BaHf0.75Ti0.25O3/La0.5Bi0.5ScO3 heterojunction, coherently strained to (001)-oriented PbHfO3
functional: an ML model of a dielectric-dependent hybrid + spin-orbit coupling
remark: this method failed a lab check
electron barrier from the first layer into the second: 0.25 eV

β-(In0.125Ga0.875)2O3/β-(Al0.75In0.25)2O3 heterojunction, coherently strained to (010)-oriented β-Al1.25Ga0.75O3
functional: an ML model of a dielectric-dependent hybrid + spin-orbit coupling
remark: this method failed a lab check
electron barrier from the first layer into the second: 1.08 eV

LaScO3/LaYO3 heterojunction, coherently strained to (001)-oriented CaZr0.5Hf0.5O3
functional: an ML model of a dielectric-dependent hybrid + spin-orbit coupling
remark: this method failed a lab check
electron barrier from the first layer into the second: 0.67 eV

Sr0.5Ca0.5SnO3/SrZrO3 on SrTiO3(001)
functional: an ML model of a dielectric-dependent hybrid + spin-orbit coupling
remark: this method failed a lab check
electron barrier from the first layer into the second: 1.30 eV

La0.5Bi0.5InO3/LaAlO3 heterojunction, coherently strained to (001)-oriented NaNbO3
functional: an ML model of a dielectric-dependent hybrid + spin-orbit coupling
remark: this method failed a lab check
electron barrier from the first layer into the second: 0.65 eV

β-AlGaO3/β-(In0.125Ga0.875)2O3 heterojunction, coherently strained to (010)-oriented β-AlIn0.25Ga0.75O3
functional: an ML model of a dielectric-dependent hybrid + spin-orbit coupling
remark: this method failed a lab check
electron barrier from the first layer into the second: -1.36 eV

β-(In0.25Ga0.75)2O3/β-(Al0.75Ga0.25)2O3 heterojunction, coherently strained to (001)-oriented β-Al0.5Ga1.5O3
functional: an ML model of a dielectric-dependent hybrid + spin-orbit coupling
remark: this method failed a lab check
electron barrier from the first layer into the second: 1.69 eV

NaNbO3/NaTa0.5Sb0.5O3 on LSAT(001)
functional: an ML model of a dielectric-dependent hybrid + spin-orbit coupling
remark: this method failed a lab check
electron barrier from the first layer into the second: 1.40 eV

BaHf0.5Ti0.5O3/SrZrO3 heterojunction, coherently strained to (001)-oriented KTaO3
functional: an ML model of a dielectric-dependent hybrid + spin-orbit coupling
remark: this method failed a lab check
electron barrier from the first layer into the second: 1.24 eV

PbGeO3/LaAlO3 heterojunction, coherently strained to (001)-oriented LaAlO3
functional: an ML model of a dielectric-dependent hybrid + spin-orbit coupling
remark: this method failed a lab check
electron barrier from the first layer into the second: 3.73 eV

BiGaO3/LaAl0.5Sc0.5O3 heterojunction, coherently strained to (001)-oriented YScO3
functional: an ML model of a dielectric-dependent hybrid + spin-orbit coupling
remark: this method failed a lab check
electron barrier from the first layer into the second: 2.22 eV

AgNbO3/Ba0.5Sr0.5HfO3 heterojunction, coherently strained to (001)-oriented BaSnO3
functional: an ML model of a dielectric-dependent hybrid + spin-orbit coupling
remark: this method failed a lab check
electron barrier from the first layer into the second: 2.71 eV

CaSnO3/PbHf0.25Sn0.75O3 on BiIn0.75Lu0.25O3(001)
functional: an ML model of a dielectric-dependent hybrid + spin-orbit coupling
remark: this method failed a lab check
electron barrier from the first layer into the second: 0.28 eV

PbHfO3/KTa0.5Nb0.5O3 heterojunction, coherently strained to (001)-oriented SrTiO3
functional: an ML model of a dielectric-dependent hybrid + spin-orbit coupling
remark: this method failed a lab check
electron barrier from the first layer into the second: -0.69 eV

K0.5Ag0.5NbO3/Sr0.5Pb0.5TiO3 heterojunction, coherently strained to (001)-oriented SrHfO3
functional: an ML model of a dielectric-dependent hybrid + spin-orbit coupling
remark: this method failed a lab check
electron barrier from the first layer into the second: 0.40 eV

PbTiO3/La0.5Y0.5ScO3 heterojunction, coherently strained to (001)-oriented SrTiO3
functional: an ML model of a dielectric-dependent hybrid + spin-orbit coupling
remark: this method failed a lab check
electron barrier from the first layer into the second: 2.90 eV

β-(Al0.25Ga0.75)2O3/β-(Al0.75In0.25)2O3 heterojunction, coherently strained to (−201)-oriented β-Al1.25In0.5Ga0.25O3
functional: an ML model of a dielectric-dependent hybrid + spin-orbit coupling
remark: this method failed a lab check
electron barrier from the first layer into the second: 0.70 eV

Ba0.5Sr0.5Zr0.25Sn0.75O3/YScO3 on KNbO3(001)
functional: an ML model of a dielectric-dependent hybrid + spin-orbit coupling
remark: this method failed a lab check
electron barrier from the first layer into the second: 2.04 eV

BaTiO3/Sr0.5Pb0.5Hf0.75Ti0.25O3 on SrHfO3(001)
functional: an ML model of a dielectric-dependent hybrid + spin-orbit coupling
remark: this method failed a lab check
electron barrier from the first layer into the second: 0.98 eV

β-Al0.25In0.5Ga1.25O3/β-(Al0.125Ga0.875)2O3 heterojunction, coherently strained to (010)-oriented β-Al0.25In0.5Ga1.25O3
functional: an ML model of a dielectric-dependent hybrid + spin-orbit coupling
remark: this method failed a lab check
electron barrier from the first layer into the second: 0.37 eV

Sr0.5Pb0.5Sn0.75Ti0.25O3/SrTi0.75Ge0.25O3 on BaTiO3(001)
functional: an ML model of a dielectric-dependent hybrid + spin-orbit coupling
remark: this method failed a lab check
electron barrier from the first layer into the second: -0.89 eV

KSbO3/LaSc0.75In0.25O3 heterojunction, coherently strained to (001)-oriented PbTiO3
functional: an ML model of a dielectric-dependent hybrid + spin-orbit coupling
remark: this method failed a lab check
electron barrier from the first layer into the second: 3.95 eV

β-Al0.5In0.25Ga1.25O3/β-AlIn0.5Ga0.5O3 heterojunction, coherently strained to (010)-oriented β-Ga2O3
functional: an ML model of a dielectric-dependent hybrid + spin-orbit coupling
remark: this method failed a lab check
electron barrier from the first layer into the second: -0.19 eV

Sr0.5Pb0.5HfO3/LaAlO3 heterojunction, coherently strained to (001)-oriented BaHf0.75Ge0.25O3
functional: an ML model of a dielectric-dependent hybrid + spin-orbit coupling
remark: this method failed a lab check
electron barrier from the first layer into the second: 0.12 eV

PbSn0.5Ti0.5O3/KNbO3 heterojunction, coherently strained to (001)-oriented Ba0.5Sr0.5Hf0.75Ti0.25O3
functional: an ML model of a dielectric-dependent hybrid + spin-orbit coupling
remark: this method failed a lab check
electron barrier from the first layer into the second: -0.84 eV

CaSnO3/AgSbO3 heterojunction, coherently strained to (001)-oriented CaZr0.75Ti0.25O3
functional: an ML model of a dielectric-dependent hybrid + spin-orbit coupling
remark: this method failed a lab check
electron barrier from the first layer into the second: -2.45 eV

La0.5Bi0.5Al0.5Sc0.5O3/LaGaO3 heterojunction, coherently strained to (001)-oriented KTaO3
functional: an ML model of a dielectric-dependent hybrid + spin-orbit coupling
remark: this method failed a lab check
electron barrier from the first layer into the second: 0.92 eV

CaZr0.25Hf0.75O3/K0.5Na0.5Ta0.25Nb0.75O3 on K0.5Ag0.5TaO3(001)
functional: an ML model of a dielectric-dependent hybrid + spin-orbit coupling
remark: this method failed a lab check
electron barrier from the first layer into the second: -2.97 eV

β-Al0.75In0.5Ga0.75O3/β-Al1.25In0.5Ga0.25O3 heterojunction, coherently strained to (010)-oriented β-In2O3
functional: an ML model of a dielectric-dependent hybrid + spin-orbit coupling
remark: this method failed a lab check
electron barrier from the first layer into the second: 0.34 eV

β-Al0.25In0.5Ga1.25O3/β-Ga2O3 heterojunction, coherently strained to (−201)-oriented β-Al0.25In0.25Ga1.5O3
functional: an ML model of a dielectric-dependent hybrid + spin-orbit coupling
remark: this method failed a lab check
electron barrier from the first layer into the second: -0.05 eV

KNbO3/CaZr0.75Sn0.25O3 heterojunction, coherently strained to (001)-oriented BaTiO3
functional: an ML model of a dielectric-dependent hybrid + spin-orbit coupling
remark: this method failed a lab check
electron barrier from the first layer into the second: 3.03 eV

β-AlGaO3/β-Al0.75Ga1.25O3 on β-Al0.5Ga1.5O3(001)
functional: an ML model of a dielectric-dependent hybrid + spin-orbit coupling
remark: this method failed a lab check
electron barrier from the first layer into the second: -0.28 eV